Estimates for ideal, clean interfaces

{"compound": "P4132 Nb3Al2C(110) on Fd-3m LaNi2(110)", "method": "ML-r2SCAN+rVV10", "W_sep [J/m2]": 3.6}
{"compound": "film of vanadium aluminum carbide (0001) (P6_3/mmc) on Ir2Si(010) (Pnma)", "method": "ML-r2SCAN+rVV10", "W_sep [J/m2]": 5.79}
{"compound": "film of praseodymium(III) oxide (0001) (P-3m1) on tantalum(V) nitride (001) (Cmcm)", "method": "ML-r2SCAN+rVV10", "W_sep [J/m2]": 1.97}
{"compound": "film of germanium(100) (Fd-3m) on strontium tungstate (001) (I4_1/a)", "method": "ML-r2SCAN+rVV10", "W_sep [J/m2]": 0.61}